Machine-learning estimates, not calculations

Fd-3m Si(110) on Fm-3m RbCl(110) | estimated r2SCAN+rVV10 | work of separation: 0.34 J/m²
HfSi(001) (Pnma)/ZrO2(001) (P42/nmc) stack | estimated r2SCAN+rVV10 (remark: this method failed a lab check: work of separation) | work of separation: 1.97 J/m²
AuSn(0001) (P63/mmc)/Cu2ZnGeS4(001) (I-42m) stack | estimated r2SCAN+rVV10 (remark: this method failed a lab check: work of separation) | work of separation: 0.84 J/m²
BaO(100) (Fm-3m)/CdUO4(010) (Cmmm) stack | estimated r2SCAN+rVV10 | work of separation: 0.51 J/m²